Estimates from a network trained on simulations for known or invented materials:

When trigonal Se(10-10)/tetragonal MgF2(101), fit 2 is calculated with ML-r²SCAN+rVV10 with HSE06 band edges, the ΔEv (Se relative to MgF2) is 5.0 eV.
We ran ML-r²SCAN on a learned potential's paths on Mg migration by the interstitial mechanism in CoMgP (P4/nmm) (path: the easiest) and found that its diffusion barrier is 0.4 eV.
We ran ML-DFT-r2SCAN on TiSc3Li3Te8 (R-3m, No. 166) and found that its average electron effective mass is 1.2 m0.
We ran ML-DFT-HSE06 on a Ca-on-Hg substitution in HgAg2GeS4 (Pc, No. 7) (remark: further charges may be stable) and found that its (+1/0) donor level above the valence band is 0.0 eV.
We ran ML-DFT-r2SCAN on TaBa3LiO6 (R-3c, No. 167) and found that its modulus of elasticity in shear is 40 GPa.
We ran ML-r²SCAN with HSE06 band edges on a LaPd3/AlGaN2(000-1) Schottky junction (remark: this method failed a lab check) and found that its n-type Schottky barrier is 2.7 eV.
When LiFeH4V4O14 (P-1, No. 2) is calculated with ML-r²SCAN+U+rVV10 (remark: without LO-TO splitting), the highest Γ-point phonon frequency is 3320 cm-1.
We ran ML-DFT-r2SCAN on Ce2NdBiO7 (I-4) (at 300 K) and found that its lattice thermal conductivity κl in the absence of isotopic disorder is 2.2 W m-1 K-1.
We ran ML-r²SCAN and r²SCAN+rVV10 on AuInS2 (Iba2) and found that its electronic part of the relative permittivity (εel) is 6.7.
When SrTa2O3(AsO4)2 (R-3m) is calculated with ML-DFT-HSE06, the electronic part of the relative permittivity (εel) is 3.5.
When Zn8Ir4Sr (I4/mmm, No. 139) is calculated with ML-DFT-HSE06, the predicted band gap Eg is 0.0 eV.
When NaAuIn3Ge (Cmcm) is calculated with ML-DFT-r2SCAN, the bulk modulus B0 is 49 GPa.
When CaMgB12 (Fm-3m) is calculated with ML-DFT-r2SCAN, the formation enthalpy is -0.2 eV atom⁻¹.
When SnGeVO6 (P42nm, No. 102) is calculated with ML-r²SCAN+U+rVV10, the modulus of elasticity in shear is 127 GPa.
When Ga24In7BN32 (P-43m, No. 215) is calculated with ML-DFT-r2SCAN, the effective mass (holes) is 1.5 m0.
When the Sr(111)–Mo5Si3(101) interface is calculated with ML-r²SCAN+rVV10 (remark: this method failed a lab check), the separation work is 2.1 J/m2.
When the Fr5GeP3(101) surface (Pnma, No. 62) (from the bulk band edges) is calculated with ML-DFT-HSE06, the valence band maximum below the vacuum level is 2.2 eV.
When P63/mmc Er(0001) on Pm-3m NiAl(110) is calculated with ML-r²SCAN+rVV10 (remark: this method failed a lab check), the ideal work of separation (W_sep) is 3.2 J/m2.
We ran ML-DFT-r2SCAN on Zn3Ga3Ru2 (Pmmm, No. 47) and found that its predicted band gap Eg is 0.0 eV.
We ran ML-r²SCAN+rVV10 with HSE06 band edges on R-3m AgScO2(01-12) on P63/mmc InSe(0001) and found that its ΔEv (AgScO2 relative to InSe) is -0.3 eV.
We ran ML-DFT-r2SCAN on a-Zr–Cu (56 at.% Zr and 44 at.% Cu) (remark: a learned potential made the glass) and found that its per-atom formation energy is 0.0 eV atom⁻¹.
When Ru2GaSb (Fm-3m) is calculated with ML-DFT-r2SCAN, the formation enthalpy is -0.2 eV atom⁻¹.
We ran ML-r²SCAN+U and HSE06 on PtSnCaF6 (P21/c, No. 14) and found that its electronic part of the relative permittivity (εel) is 2.9.
When the (20-1) surface of Zn2As2O7 (C2/m) is calculated with ML-DFT-r2SCAN, the valence band maximum below the vacuum level is 8.1 eV.
We ran ML-r²SCAN with HSE06 band edges on a H interstitial in SrVO5SeF (Pbca, No. 61) (remark: further charges may be stable) and found that its (+1/0) donor level above the valence band is 2.6 eV.
We ran ML-r²SCAN+rVV10 and PBEsol on YTl3In2Hg2Te10 (C2/c) and found that its low-frequency dielectric constant is 31.
When the Mn4Rh3PdNi8O32(100) surface (P2, No. 3) is calculated with ML-DFT-r2SCAN, the E_surf is 1.3 J/m2.
We ran ML-DFT-r2SCAN on Hg solute in Al at 400 K and found that its ΔG_seg (bulk → GB) is -0.5 eV.
We ran ML-HSEsol on MnMgNa4Si2O8 (Pc, No. 7) and found that its predicted band gap Eg is 3.9 eV.
When amorphous Hf50Ta37Si13 oxide is calculated with ML-r²SCAN+rVV10 (remark: a learned potential made the glass), the per-atom formation energy is -3.3 eV atom⁻¹.
When a Br-on-Se substitution in TiSe3 (titanium triselenide) (P21/m, No. 11) (growth conditions giving the lowest defect formation energy) is calculated with ML-r²SCAN+rVV10 with HSE06 band edges (remark: further charges may be stable), the ΔHf (EF = E_VBM + Eg/2) is 0.9 eV.
We ran ML-DFT-r2SCAN on HfMg on amorphous SiO2 (remark: a learned potential made the glass; this method failed a lab check) and found that its effective work function is 3.3 eV.